Surrogate-model predictions

cubic FeRh(110) grown on tetragonal Ni3P(110); estimated r2SCAN+rVV10; interface separation energy 3.46 J m-2
monoclinic Pt6Si5(001) grown on tetragonal Pt2Si(101); estimated r2SCAN+rVV10; interface separation energy 2.79 J m-2
I41/amd YSi2(001) on Cmce Ga(111); estimated r2SCAN+rVV10; interface separation energy 1.62 J m-2
Fm-3m Co2MnGe(110) on Fm-3m HfO2(110); estimated r2SCAN+rVV10 (remark: this method failed a lab check: work of separation); interface separation energy 1.73 J m-2
orthorhombic Sc2S3(001) grown on cubic CeO2(110); estimated r2SCAN+rVV10; interface separation energy 1.08 J m-2
tetragonal Zr3Ge(100) grown on rhombohedral La4Ti3O12(10-14); estimated r2SCAN+rVV10 (remark: this method failed a lab check: work of separation); interface separation energy 2.27 J m-2
Zr(0001) on Ni2B(101) (CuAl2 structure); estimated r2SCAN+rVV10 (remark: this method has passed no lab check, and failed one on pairs that react); work of interfacial separation per unit area 4.71 J m-2
hexagonal LaGa2(10-12) grown on hexagonal WC(10-10); estimated r2SCAN+rVV10; interface separation energy 2.66 J m-2
hexagonal MgB2(10-11) grown on cubic V3Sb(110); estimated r2SCAN+rVV10; interface separation energy 4.44 J m-2
tetragonal IrO2(100) grown on cubic Si(110); estimated r2SCAN+rVV10 (remark: this method failed a lab check: work of separation); interface separation energy 4.09 J m-2
tetragonal CdAs2(110) grown on tetragonal MnF2(110); estimated r2SCAN+rVV10; interface separation energy 0.5 J m-2
P63/mmc Zr2N2S(0001) on Fm-3m Li3Sb(111); estimated r2SCAN+rVV10; interface separation energy 0.9 J m-2
orthorhombic ZrSi2(010) grown on rhombohedral CaUO4(01-12); estimated r2SCAN+rVV10 (remark: this method failed a lab check: work of separation); interface separation energy 2.26 J m-2
rhombohedral ZnTiO3(0001) grown on rhombohedral MgTiO3(0001); estimated r2SCAN+rVV10; interface separation energy 2.59 J m-2
cubic HoS(100) grown on orthorhombic KAuO2(010); estimated r2SCAN+rVV10 (remark: this method failed a lab check: work of separation); interface separation energy 0.42 J m-2
cubic ErMg(100) grown on trigonal Hf2N2S(0001); estimated r2SCAN+rVV10 (remark: this method failed a lab check: work of separation); interface separation energy 2.56 J m-2